Machine-learning estimates, not calculations

ML-hybrid DFT (HSE06) predicts that the Ge–Ga complex (Ge_{Zr}–Ga_{Zr}) in HfZrO4 [Pc, No. 7] (chemically ordered alloy) has a complex binding energy (Ga_{Zr}^0 + Ge_{Zr}^+1 → (Ga_{Zr}-Ge_{Zr})^+1, isolated defects minus complex) of 0.43 eV.
estimated DFT (r2SCAN) gives migration of the Cr interstitial in monoclinic HfO2 (q=+2) a migration barrier of 2.82 eV.
ML-predicted DFT (r2SCAN) predicts that migration of the Hf interstitial in 4H-SiC (q=+2) has a migration barrier of 2.48 eV.
ML-hybrid DFT (HSE06) gives the Cu–Mg complex (Cu_{i}–Mg_{Ga}) in alpha-GaN a complex binding energy (Mg_{Ga}^-1 + Cu_{i}^+1 → (Mg_{Ga}-Cu_{i})^0, isolated defects minus complex) of 0.88 eV.
ML-hybrid DFT (HSE06) gives the K–Cu complex (K_{i}–Cu_{i}) in α-quartz SiO2 (remark: shallow levels aren't counted) an E(0/-2) - E_VBM of 7.54 eV.
estimated hybrid DFT (HSE06) predicts that Al on Zr's site next to Cu on Zr's site in monoclinic ZrO2 [P21/c] has a complex binding energy (Al_{Zr}^-1 + Cu_{Zr}^-3 → (Al_{Zr}-Cu_{Zr})^-4, isolated defects minus complex) of -0.03 eV.
ML-estimated hybrid DFT (HSE06) gives the Fe–Sb complex (Fe_{i}–Sb_{Si}) in Si-I (remark: shallow levels aren't counted) an E(+2/+1) - E_VBM of 0.34 eV.
ML-estimated hybrid DFT (HSE06) gives the Ti–P complex (Ti_{Ga}–P_{Ga}) in monoclinic Ga2O3 a complex binding energy (P_{Ga}^+2 + Ti_{Ga}^0 → (P_{Ga}-Ti_{Ga})^+2, isolated defects minus complex) of 0.1 eV.
estimated hybrid DFT (HSE06) predicts that the Y–P complex (Y_{In}–P_{In}) in bixbyite In2O3 [Ia-3, No. 206] has a complex binding energy (P_{In}^0 + Y_{In}^0 → (P_{In}-Y_{In})^0, isolated defects minus complex) of 0.32 eV.
estimated hybrid DFT (HSE06) gives the Na–Re complex (Na_{i}–Re_{Mo}) in molybdenite (MoS2) [P6_3/mmc, No. 194] a complex binding energy (EF = Ev + Eg/2, isolated defects minus complex) of -0.38 eV.
estimated hybrid DFT (HSE06) gives S on O's site next to Sc on Al's site in alpha-Al2O3 [R-3c] a complex binding energy (S_{O}^0 + Sc_{Al}^0 → (S_{O}-Sc_{Al})^0, isolated defects minus complex) of 0.14 eV.
ML-estimated hybrid DFT (HSE06) predicts that the H–Cr complex (H_{i}–Cr_{i}) in diamond (C) (remark: shallow levels aren't counted) has an E(+1/0) - E_VBM of 3.45 eV.